Predictions of a model fitted to DFT for materials that may not exist (not simulated directly):

| crystal | space group | functional | plasma frequency [eV] |
|---|---|---|---|
| MgZn7Ca2 | P-4m2, no. 115 | ML-r2SCAN | 6.55 |
| Cu2Pd2MgHfGe2 | P-4m2, no. 115 | ML-r2SCAN | 4.37 |
| MoNb2Sc3B4 | Amm2, no. 38 | ML-r2SCAN | 3.19 |
| In6AuCa | P4/mmm, no. 123 | ML-r2SCAN | 4.99 |
| Pt2Co2Zr7 | Imm2, no. 44 | ML-r2SCAN | 2.28 |
| Zn3Y3LaSrBa | P-1, no. 2 | ML-r2SCAN | 1.75 |
| Cr10Y3La2B30 | Cmmm, no. 65 | ML-r2SCAN | 1.75 |
| ScSrSi2 | Cmcm, no. 63 | ML-r2SCAN | 2.48 |